Within ML-HSE06 + spin-orbit coupling, the junction between InGaAs (In fraction 0.875) and InAsP (P fraction 0.75), coherently strained to (001)-oriented InP0.75Sb0.25 (remark: this method failed a lab check) is found to have a conduction-band edge of the second layer above that of the first layer of 0.35 eV.
Within ML-HSE06 + spin-orbit coupling, the junction between GeSn (Sn fraction 0.125) and Si0.1875Ge0.71875Sn0.09375, coherently strained to (001)-oriented GaAs (remark: this method failed a lab check) is found to have a conduction-band edge of the second layer above that of the first layer of 0.13 eV.
Within ML-HSE06 + spin-orbit coupling, In0.5625Al0.4375P/In0.3125Ga0.6875As on GaAs(110) (remark: this method failed a lab check) is found to have a conduction-band edge of the second layer above that of the first layer of -0.39 eV.
Within ML-HSE06 + spin-orbit coupling, the junction between InAs and InAsP (P fraction 0.375), coherently strained to (001)-oriented GaAs (remark: this method failed a lab check) is found to have a conduction-band edge of the second layer above that of the first layer of 0.20 eV.
Within ML-HSE06 + spin-orbit coupling, GaP0.25Sb0.75/Al0.875Ga0.125Sb on GaP0.25Sb0.75(001) (remark: this method failed a lab check) is found to have a conduction-band edge of the second layer above that of the first layer of 0.22 eV.
Within ML-HSE06 + spin-orbit coupling, the junction between Al0.125Ga0.875As0.875P0.125 and In0.25Al0.1875Ga0.5625As0.25Sb0.75, coherently strained to (001)-oriented GaAs (remark: this method failed a lab check) is found to have a conduction-band edge of the second layer above that of the first layer of -0.05 eV.
Within ML-HSE06 + spin-orbit coupling, the junction between InGaAs (In fraction 0.9375) and InAlAs (In fraction 0.8125), coherently strained to (001)-oriented Al0.125Ga0.875Sb (remark: this method failed a lab check) is found to have a conduction-band edge of the second layer above that of the first layer of 0.25 eV.
the junction between AlSb and In0.0625Al0.25Ga0.6875Sb, coherently strained to (001)-oriented InAs was studied in ML-HSE06 + spin-orbit coupling (remark: this method failed a lab check), where its conduction-band edge of the second layer above that of the first layer equals -0.19 eV.
the junction between In0.75Al0.25As0.8125P0.1875 and InAlAs (In fraction 0.875), coherently strained to (001)-oriented GaSb was studied in ML-HSE06 + spin-orbit coupling (remark: this method failed a lab check), where its conduction-band edge of the second layer above that of the first layer equals -0.23 eV.
the junction between ZnCdTe (Zn fraction 0.0625) and InAlSb (In fraction 0.875), coherently strained to (001)-oriented CdTe was studied in ML-HSE06 + spin-orbit coupling (remark: this method failed a lab check), where its conduction-band edge of the second layer above that of the first layer equals -0.33 eV.
Within ML-HSE06 + spin-orbit coupling, the junction between In0.4375Al0.5625As0.6875Sb0.3125 and InAlAs (In fraction 0.375), coherently strained to (110)-oriented CdS (remark: this method failed a lab check) is found to have a conduction-band edge of the second layer above that of the first layer of -0.05 eV.
Within ML-HSE06 + spin-orbit coupling, the junction between ZnMgTe (Zn fraction 0.8125) and MgTe, coherently strained to (001)-oriented In0.875Al0.125As (remark: this method failed a lab check) is found to have a conduction-band edge of the second layer above that of the first layer of 0.17 eV.
Within ML-HSE06 + spin-orbit coupling, the junction between In0.875Al0.125P0.25Sb0.75 and AlAsSb (Sb fraction 0.6875), coherently strained to (110)-oriented In0.5Al0.5Sb (remark: this method failed a lab check) is found to have a conduction-band edge of the second layer above that of the first layer of 0.47 eV.
the junction between In0.375Al0.0625Ga0.5625As and Si0.65625Ge0.28125Sn0.0625, coherently strained to (001)-oriented Si0.5Ge0.5 was studied in ML-HSE06 + spin-orbit coupling (remark: this method failed a lab check), where its conduction-band edge of the second layer above that of the first layer equals 0.01 eV.
the junction between InGaP (In fraction 0.5) and Hg0.375Mg0.625S0.875Se0.125, coherently strained to (110)-oriented GaAs was studied in ML-HSE06 + spin-orbit coupling (remark: this method failed a lab check), where its conduction-band edge of the second layer above that of the first layer equals -0.56 eV.
Within ML-HSE06 + spin-orbit coupling, the junction between AlGaN (Al fraction 0.1875) and Mg0.1875Cd0.25Zn0.5625O, coherently strained to (0001)-oriented Al0.25Ga0.75N (remark: this method failed a lab check) is found to have a conduction-band edge of the second layer above that of the first layer of -0.93 eV.
Within ML-HSE06 + spin-orbit coupling, the junction between CdSe and MgSe, coherently strained to (110)-oriented InP (remark: this method failed a lab check) is found to have a conduction-band edge of the second layer above that of the first layer of 1.25 eV.
Within ML-HSE06 + spin-orbit coupling, the junction between AlAs and InP, coherently strained to (110)-oriented In0.9375Ga0.0625P (remark: this method failed a lab check) is found to have a conduction-band edge of the second layer above that of the first layer of -0.43 eV.
the junction between Si0.75Ge0.125Sn0.125 and SiGe (Ge fraction 0.59375), coherently strained to (001)-oriented Si0.75Ge0.25 was studied in ML-HSE06 + spin-orbit coupling (remark: this method failed a lab check), where its conduction-band edge of the second layer above that of the first layer equals 0.20 eV.
the junction between CdS and MgSSe (Se fraction 0.375), coherently strained to (001)-oriented MgS0.3125Se0.6875 was studied in ML-HSE06 + spin-orbit coupling (remark: this method failed a lab check), where its conduction-band edge of the second layer above that of the first layer equals 1.38 eV.
the junction between Si0.71875Ge0.25Sn0.03125 and Si, coherently strained to (001)-oriented Si0.5Ge0.5 was studied in ML-HSE06 + spin-orbit coupling (remark: this method failed a lab check), where its conduction-band edge of the second layer above that of the first layer equals -0.28 eV.
Within ML-HSE06 + spin-orbit coupling, ZnSe/Zn0.3125Cd0.6875S on GaAs(001) (remark: this method failed a lab check) is found to have a conduction-band edge of the second layer above that of the first layer of -0.58 eV.
the junction between GaAsP (P fraction 0.25) and In0.25Al0.75As0.1875Sb0.8125, coherently strained to (001)-oriented GaSb was studied in ML-HSE06 + spin-orbit coupling (remark: this method failed a lab check), where its conduction-band edge of the second layer above that of the first layer equals 1.13 eV.
Within ML-HSE06 + spin-orbit coupling, the junction between GaAsP (P fraction 0.1875) and InGaP (In fraction 0.3125), coherently strained to (001)-oriented GaP (remark: this method failed a lab check) is found to have a conduction-band edge of the second layer above that of the first layer of -0.06 eV.